ML estimates for materials that may not exist.

Formula, Symmetry, Functional, Largest principal value of ω_p [eV]
intermetallic Ni₃Zn, #12, ML-DFT-r2SCAN, 5.85
Zr4RuCu, P4/mmm, ML-DFT-r2SCAN, 4.14
HoPdZr, Pnma, ML-DFT-r2SCAN, 2.85
intermetallic Ti₅Cu₂Pt₆, #99, ML-DFT-r2SCAN, 3.60
intermetallic Ca₃Ni₂Pd₄Au₆, #127, ML-DFT-r2SCAN, 3.55
TiTa2Al2, P4/mbm, ML-DFT-r2SCAN, 5.59
intermetallic Ho₃Ga₂, #140, ML-DFT-r2SCAN, 1.84
CaNi₂As₂ (calcium nickel arsenide), #139, ML-DFT-r2SCAN, 5.29
intermetallic Ru₅AuZn₆, #65, ML-DFT-r2SCAN, 5.24
Au3B, I-4, ML-DFT-r2SCAN, 3.30
V₁₂TiGe₃ (vanadium titanium germanide), #47, ML-DFT-r2SCAN, 2.38
SrTh2Al4P3, R3m, ML-DFT-r2SCAN, 3.75
intermetallic Sm₂PdTh₁₂, #125, ML-DFT-r2SCAN, 3.78
Y2PtLi3Ga4, P-4m2, ML-DFT-r2SCAN, 5.21
ZrYS (zirconium yttrium sulfide), #62, ML-DFT-r2SCAN, 2.87
EuAgSeO, #129, ML-DFT-r2SCAN, 1.52
intermetallic NbRu₂Ni, #123, ML-DFT-r2SCAN, 6.53
YTa₆O₁₂ (yttrium tantalum oxide), #44, ML-DFT-r2SCAN, 1.80
intermetallic AlHf₄Ru₅, #123, ML-DFT-r2SCAN, 4.54
YAu2La4, Pnma, ML-DFT-r2SCAN, 2.02
La2NiZn2, C2/m, ML-DFT-r2SCAN, 3.26
intermetallic Cr₄Mn₃, #191, ML-DFT-r2SCAN, 2.94
intermetallic La₂Co₃Au₉, #15, ML-DFT-r2SCAN, 3.01
Ho₃Ni₃Ge₆Au, #166, ML-DFT-r2SCAN, 4.63
NCa₂In₂Ge, #63, ML-DFT-r2SCAN, 4.74
GeIr₄Te₇, #146, ML-DFT-r2SCAN, 1.88
Sr₃Nb₄Ni₃As₇ (strontium niobium nickel arsenide), #5, ML-DFT-r2SCAN, 1.94
intermetallic CaAu₁₀Zn₂, #69, ML-DFT-r2SCAN, 5.80
intermetallic YGa, #63, ML-DFT-r2SCAN, 3.79
intermetallic MgVRhIr, #99, ML-DFT-r2SCAN, 5.22
intermetallic Ba₂Nb₇, #189, ML-DFT-r2SCAN, 3.90
Tm₄CuSe₂Te, #10, ML-DFT-r2SCAN, 3.23